Formula  Space group  Case  Method  Remark  Result
K6Rb2Zr3In3Au3  I-42m  -  ML-DFT (r2SCAN)  -  predicted band gap 0.30 eV
Ba3VO4(PO4)  R3m  -  ML-r²SCAN+U  -  static dielectric constant 12.9
Ag2MnV2O5  R3m  -  ML-r²SCAN+U  -  formation energy -1.82 eV per atom
YScO3/PbTiO3, pseudomorphic on NdGaO3(001)  -  -  an ML model of a dielectric-dependent hybrid + SOC  this method failed a lab check  electron barrier from the first layer into the second -3.28 eV
LiNi2H3W2O10(0001) surface  P-3m1  -  ML-r²SCAN+U  -  ionization energy 6.89 eV
Al3Si4P3  P21  -  ML-r²SCAN+rVV10  -  formation energy -0.33 eV per atom
InxAl1−xP (x = 0.375)/In0.1875Al0.75Ga0.0625As0.5625P0.4375, pseudomorphic on GaAs(001)  -  -  ML-HSE06 + SOC  this method failed a lab check  electron barrier from the first layer into the second 0.08 eV
Sr4Ca2Al21GaAg2  P4mm  -  ML-r²SCAN, from the Fermi surface  -  mean plasma frequency 3.71 eV
Ca3Sc12Sn9As2S22  Cmmm  neutral V_S center, S-rich  ML-DFT (r2SCAN)  -  formation energy 3.55 eV
non-crystalline Si30.1Ca4.9O65  -  -  ML-DFT (r2SCAN)  a learned potential made the glass  static dielectric constant 5.06
ScGa/N-terminated diamond(110) interface  -  -  ML-r²SCAN with HSE06 band edges  this method failed a lab check  electron barrier 2.70 eV
Au3NbSe4  P-43m  F_Se center  ML-r²SCAN+rVV10 with HSE06 band edges  further charges may be stable  transition level above valence band (0/-1) 1.28 eV